nickel diantimonide (Pa-3, cubic) / ML-HSE06 / predicted E_g 0.00 eV
intermetallic La5Mg4In4 (I4/m, tetragonal) / ML-HSE06 / predicted E_g 0.00 eV
Li2KAsBr6 (P63, hexagonal) / ML-HSE06 / predicted E_g 3.90 eV
holmium nickel selenide Ho6NiSe5 (C2/m, monoclinic) / ML-HSE06 with spin-orbit coupling (remark: 4f levels left out) / predicted E_g 0.00 eV
Mg3AlSbO7 (I4mm) / ML-HSE06 / predicted E_g 3.51 eV
Ac2FeGaO6 (R32) / ML-HSE06 / predicted E_g 3.80 eV
Li12Al2BO6 (Cm) / ML-HSE06 / predicted E_g 0.10 eV
niobium molybdenum oxide Nb2MoO6 (C2/m, monoclinic) / ML-HSE06 / predicted E_g 0.38 eV
C10H8Cd2N6S4 (C2/c, monoclinic) / ML-HSE06 / predicted E_g 4.09 eV
Ni3P2O2S6 (C2/m, monoclinic) / ML-HSE06 / predicted E_g 2.70 eV
C20F17GeN (P-1) / ML-HSE06 / predicted E_g 2.81 eV
AgBr (P42/ncm) / ML-HSE06 / predicted E_g 2.25 eV
intermetallic Y2CuAuGa2 (P-6m2, hexagonal) / ML-HSE06 / predicted E_g 0.00 eV
CaSbO2Cl (P21/m, monoclinic) / ML-HSE06 / predicted E_g 4.22 eV
C10H8SrF4O6 (C2/c) / ML-HSE06 / predicted E_g 5.30 eV
InSbSe3 (R3m, rhombohedral) / ML-HSE06 / predicted E_g 0.76 eV
lanthanum thulium sulfide LaTmS3 (P21, monoclinic) / ML-HSE06 (remark: 4f levels left out) / predicted E_g 1.99 eV
C13H11FeNO (P-1, triclinic) / ML-HSE06 / predicted E_g 3.78 eV
thulium tin nitride TmSn2N4 (C2/m, monoclinic) / ML-HSE06 (remark: 4f levels left out) / predicted E_g 1.31 eV
intermetallic CsNaIn2Pb2 (P4mm, tetragonal) / ML-HSE06 / predicted E_g 0.00 eV
thallium iron molybdenum selenide Tl2FeMoSe4 (P21/c, monoclinic) / ML-HSE06 / predicted E_g 1.22 eV
intermetallic Be7GaSn7Bi15 (Pbcm, orthorhombic) / ML-HSE06 / predicted E_g 0.04 eV
Hf4Sc4Po5Bi5 (Cm) / ML-HSE06 / predicted E_g 0.00 eV
cobalt aluminum chromium oxide CoAlCrO4 (P4122, tetragonal) / ML-HSE06 / predicted E_g 4.25 eV